* NASICON-type SrMo₂(PO₄)₃: ML-r2SCAN meta-GGA bulk modulus B_0 112 GPa
* GdC(BO₃)₂ in R-3, #148: ML-r²SCAN+U bulk modulus B_0 129 GPa
* Ca₃GaN₃ in Pnma, #62: ML-r2SCAN meta-GGA bulk modulus B_0 94 GPa
* Ba₄SrLa₅ in P4/mmm, #123: ML-r2SCAN meta-GGA bulk modulus B_0 14.3 GPa
* Ag₅GaBr₈ in I-4m2, #119: ML-r²SCAN+rVV10 bulk modulus B_0 24.5 GPa
* Mg6AgPd6Pt2 in P1: ML-r2SCAN meta-GGA bulk modulus B_0 119 GPa
* Rb₂CrTe₅ in I4/mcm, #140: ML-r²SCAN+rVV10 bulk modulus B_0 20.3 GPa
* SnGeF₆ in C2/c, #15: ML-r2SCAN meta-GGA bulk modulus B_0 25.9 GPa
* Zn₃O₂Se in P2₁, #4: ML-r²SCAN+rVV10 bulk modulus B_0 112 GPa
* Al2Bi6C in C2/m: ML-r2SCAN meta-GGA bulk modulus B_0 23.9 GPa
* Sr₆Ge₄As₂P₃ in C222₁, #20: ML-r2SCAN meta-GGA bulk modulus B_0 45.9 GPa
* Be5Ge2N6 in C2/c: ML-r²SCAN+rVV10 bulk modulus B_0 205 GPa
* Ca3Zn19Ag12Sn5 in P4: ML-r2SCAN meta-GGA bulk modulus B_0 76 GPa
* Li₃Mg₅Ti₁₄Ge₂O₃₂ in P1, #1: ML-r²SCAN+U bulk modulus B_0 122 GPa
* AlTa₂P in P222₁, #17: ML-r²SCAN+rVV10 bulk modulus B_0 189 GPa
* Sn3SeS2 in C2/c: ML-r²SCAN+rVV10 bulk modulus B_0 47.5 GPa